Estimates for ideal, clean interfaces

{"formula": "cubic strontium oxide (100)/tetragonal AgIn5Se8(001)", "xc": "surrogate r2SCAN+rVV10", "work of interfacial separation [J m-2]": 0.51}
{"formula": "orthorhombic SrCaGe(100)/tetragonal yttrium phosphate (110)", "xc": "surrogate r2SCAN+rVV10", "work of interfacial separation [J m-2]": 0.62}